Predictions of a model fitted to DFT (not first-principles results).

CrPd6Ga5 (No. 65) was studied in ML-r2SCAN, quasi-harmonic to first order, where its mean linear thermal expansion at 300 K by r2SCAN equals 15.4 10⁻⁶/K.